Estimates from a network trained on simulations (not simulated directly).

the HfRu/Si (111) interface was studied in ML-r2SCAN with HSE06 band edges (remark: this method failed a lab check), where its E$_{c}$ − E$_{F}$ at the interface equals 0.41 eV.
Within ML-r2SCAN+rVV10, melt-quenched amorphous 69.3MgO·30.7Sc$_{2}$O$_{3}$ (remark: a learned potential made the glass) is found to have a density of 3.43 g/cm^3.
Within ML-r2SCAN+rVV10, Cd(H2PO2)2 (C2/c) is found to have a hole effective mass of 3.17 m_e.
Within ML-RPBE, the (12-32) surface of Ni3WO6 (R-3) is found to have a RPBE adsorption energy of H of -0.19 eV.
Within ML-r²SCAN, Rh2Si on α-Ga2O3(0001) is found to have an interfacial energy per unit area (γ$_{int}$) of 1.37 J m-2.
Within ML-r2SCAN with HSE06 band edges, the point defect N$_\text{O}$ in monoclinic V$_{2}$Na$_{4}$O$_{7}$ (C2/m) (Δμ at the growth limit of lowest defect ΔH$_{f}$) (remark: further charges may be stable) is found to have an E$_{form}$ (E$_{F}$ at midgap) of 2.60 eV.
Ag(001) on W2C(101) (ζ-Fe2N structure) was studied in ML-r2SCAN+rVV10 (remark: this method failed a lab check), where its interfacial cleavage energy equals 2.55 J m-2.
orthorhombic Hf$_{2}$LaSiP$_{2}$F$_{9}$ (C222$_{1}$) was studied in ML-r2SCANh (remark: without LO-TO splitting), where its highest phonon wavenumber at q = 0 (without LO–TO splitting) equals 838 cm⁻¹.